Output of a DFT surrogate for materials that may not exist (not simulated directly)

Compound & Symmetry & Case & Functional & Remark & (+/0) defect level above the top of the valence band [eV] \\
\hline
BFrH4 & Pnma & point defect V_H & ML-HSE06 & further charges may be stable & 3.93 \\
SrCa3Si2 & Pmc21 & interstitial Sr & ML-r²SCAN with HSE06 band edges & further charges may be stable & 0.80 \\
BiO4V & P2_1/c & vanadium-on-bismuth antisite defect & ML-DD-RSH-CAM & further charges may be stable & 1.93 \\
ClGd2IO2 & P4mm & point defect As_O & ML-r²SCAN with HSE06 band edges & further charges may be stable & 2.00 \\
Cd2HgO3 & R-3m & point defect H_i & ML-DD-RSH-CAM & further charges may be stable & 2.00 \\
FeNiSe4 & P2_1/c & point defect O_Se & ML-HSE06 & further charges may be stable & 0.33 \\
CuLaS2 & P2_1/c & point defect Mg_Cu & ML-HSE06 & further charges may be stable & 2.20 \\
PtS & P4_2/m & point defect Cr_Pt & ML-r²SCAN with HSE06 band edges & further charges may be stable & 0.73 \\
cubic Ge2In2O7 & - & point defect Sb_Ge & ML-r²SCAN with HSE06 band edges & further charges may be stable & 3.09 \\
Al2O5Ti & Cmcm & point defect Nb_Ti & ML-DD-RSH-CAM & further charges may be stable & 4.68 \\
Ca4GeN4 & P2_1/c & point defect Pd_Ge & ML-HSE06 & further charges may be stable & 1.34 \\
BaGaHSn & P3m1 & point defect Ga_i & ML-r²SCAN with HSE06 band edges & further charges may be stable & 0.77 \\
O5Sn2Zn & Cmcm & vanadium incorporated on the zinc sublattice & ML-HSE06 & further charges may be stable & 2.68 \\
ullmannite-type BiIrSe & - & point defect I_Se & ML-DD-RSH-CAM & further charges may be stable & 1.09 \\
C22H30N4O6 & P-1 & point defect V_O & ML-DD-RSH-CAM & further charges may be stable & 1.62 \\
F2Na & Immm & point defect F_Na & ML-r²SCAN+rVV10 with HSE06 band edges & further charges may be stable & 1.44 \\